Machine-learning estimates, not calculations

When the Mnᵢ-Ta_Si associate in Si is calculated with ML-HSE06 (remark: shallow levels aren't counted), the (1+/0) donor level above the valence band is 0.78 eV.
We ran estimated HSE06 on the Oᵢ-O_As associate in GaAs and found that its binding energy Eb (positive = bound) for O_As[1+] + Oᵢ[0] → (O_As-Oᵢ)[1+] is 0.86 eV.